Neural-network predictions for known or invented materials (not first-principles results):

At the ML-r2SCAN+rVV10 level, amorphous 47.6SnO2-44.3MgO-8.1In2O3 (mol%) (remark: a learned potential made the glass) shows a density of 5.58 g/cm³.